Estimated by a model fitted to DFT

Within surrogate r2SCAN+rVV10, the orthorhombic Ca2SiO4 (010)/rhombohedral RbSmSe2 (10-14) interface is found to have a work of separation of 0.9 J m⁻². the cubic LaZn (111)/tetragonal TiGa3 (101) interface was studied in surrogate r2SCAN+rVV10, where its work of separation equals 2.6 J m⁻². the α-Ta (110)/rhombohedral NaTmS2 (10-14) interface was studied in surrogate r2SCAN+rVV10 (remark: this method failed a lab check: work of separation), where its work of separation equals 1.9 J m⁻². the rhombohedral La4Ti3O12 (0001)/hexagonal perovskite Ba5Nb4O15 (0001) interface was studied in surrogate r2SCAN+rVV10, where its work of separation equals 1.6 J m⁻². Within surrogate r2SCAN+rVV10, the rhombohedral MgAl2Se4 (0001)/tetragonal SnO2 (110) interface is found to have a work of separation of 0.3 J m⁻². Within surrogate r2SCAN+rVV10, the orthorhombic SrNbO3 (100)/tetragonal InGaAs2 (112) [zincblende (110)] interface (remark: this method failed a lab check: work of separation) is found to have a work of separation of 1.4 J m⁻². the cubic Nb3Al2C (110)/CsCl-type SmRh (110) interface was studied in surrogate r2SCAN+rVV10, where its work of separation equals 3.2 J m⁻². the tetragonal CoGa3 (111)/cubic SnTe (111) interface was studied in surrogate r2SCAN+rVV10 (remark: this method failed a lab check: work of separation), where its work of separation equals 1.1 J m⁻². Within surrogate r2SCAN+rVV10, the tetragonal Zr2Si (101)/hexagonal MoC (10-10) interface is found to have a work of separation of 3.9 J m⁻². the monoclinic NbSb2 (20-1)/rhombohedral LaAlO3 (10-14) interface was studied in surrogate r2SCAN+rVV10 (remark: this method failed a lab check: work of separation), where its work of separation equals 0.6 J m⁻². the rutile RuO2 (110)/hexagonal AuSn (10-11) interface was studied in surrogate r2SCAN+rVV10, where its work of separation equals 1.8 J m⁻². Within surrogate r2SCAN+rVV10, the bcc Li (100)/cubic ZrN (100) interface is found to have a work of separation of 1.5 J m⁻². the monoclinic Al2O3 (100)/rhombohedral SrCN2 (01-12) interface was studied in surrogate r2SCAN+rVV10, where its work of separation equals 1 J m⁻². Within surrogate r2SCAN+rVV10, the hexagonal Nb3Se4 (10-10)/orthorhombic Ca2SiO4 (100) interface (remark: this method failed a lab check: work of separation) is found to have a work of separation of 1.1 J m⁻². the tetragonal Mo5Si3 (101)/orthorhombic Sr2Ge (100) interface was studied in surrogate r2SCAN+rVV10 (remark: this method failed a lab check: work of separation), where its work of separation equals 1.9 J m⁻². Pnma MoO3(100) on R-3m RbSmO2(10-14) was studied in surrogate r2SCAN+rVV10, where its work of separation equals 1.1 J m⁻².